Estimates, from a fitted model

# ML-estimated forbidden gap [electron-volts]; ML-estimated thermal conductivity [W m⁻¹ K⁻¹]; ML-estimated temperature of fusion [K]; ML-estimated atomic volume [Å³]; ML-estimated highest optical phonon frequency [THz]
Na0.9Li0.1H = 5.23, 4.00, 732, 13.80, 21.6
Zn0.77Fe0.23Se = 2.15, 4.02, 1482, 22.8, 7.29
SnSe<sub>6</sub>S<sub>7.6</sub>O<sub>0.4</sub> = 1.95, 1.14, 453, 27.7, 17.2
CdAl<sub>1.92</sub>Ga<sub>0.08</sub>S<sub>4</sub> = 3.88, 2.15, 1473, 22.5, 13.6
SrSeMo<sub>2</sub>S<sub>9</sub> = 1.63, 1.33, 905, 23.9, 16.2
La<sub>3</sub>S<sub>3</sub>ClO<sub>8</sub> = 5.07, 2.13, 1442, 15.71, 28.7
Nd<sub>0.484</sub>Y<sub>0.726</sub>Te<sub>2</sub> = 0.69, 0.98, 1724, 30.9, 5.19
NdBi<sub>3</sub>O<sub>6</sub> = 2.59, 1.08, 1436, 16.47, 18.4
KYPdO<sub>3</sub> = 1.76, 3.83, 1757, 14.74, 18.8
GaSb<sub>0.92</sub>Bi<sub>0.08</sub> = 0.49, 10.1, 887, 28.7, 6.84
TlH<sub>4</sub>NBr<sub>4</sub> = 3.08, 0.459, 416, 21.4, 70.1
RbScI3 = 1.44, 0.78, 965, 38.8, 5.86
InAs<sub>0.67</sub>P<sub>0.33</sub> = 0.67, 14.4, 1199, 27.1, 9.17
Pr<sub>1.85</sub>Ag<sub>0.15</sub>Zr<sub>2</sub>O<sub>7</sub> = 4.03, 1.88, 2285, 13.76, 22.4
P6<sub>3</sub>mc Li<sub>6</sub>MgSe<sub>4</sub> = 3.81, 3.17, 1349, 19.36, 11.8
CuFe<sub>0.15</sub>Cr<sub>0.85</sub>O<sub>2</sub> = 2.82, 4.04, 1755, 10.97, 21.4